# ML estimates for real and hypothetical materials

| Compound | Space group | Theory | net spin moment [Bohr magnetons per atom] |
|---|---|---|---|
| Sc7Y30Si12Ge9 | P-62m | ML-r²SCAN | 0.037 |
| Ni12V4Se9S9 | P-42m | ML-r²SCAN | 0.042 |